# Neural-network predictions for materials that may not exist

C [P6_3/mmc], dilute O_{C} defect
functional: ML-r²SCAN+rVV10
heat of solution from its element: 3.23 eV

SrGd2Si2 [Immm]
functional: ML-r2SCAN
formation energy: -0.60 eV per atom

RuFePd2C2 [P4_2/mcm]
functional: ML-PBEsol
bulk modulus: 250 GPa

rhombohedral Sb2TeSe2(0001) with a hexagonal TaB2(0001) overlayer
functional: ML-r²SCAN+rVV10
remark: this method failed a lab check
work of separation: 2.11 J/m²

CdTl4I6 [P4/mnc]
functional: ML-r²SCAN and r²SCAN+rVV10
electronic permittivity: 6.11

Ca2Sb2O7 [C2/c]
functional: ML-r2SCAN
shear modulus: 72 GPa

RbSr(CO3)F [P-62m]
functional: ML-r2SCAN
hole mass: 3.5 m_e

TiCr2O5 (011) [C2/c]
functional: ML-r²SCAN+rVV10
ionization potential: 5.65 eV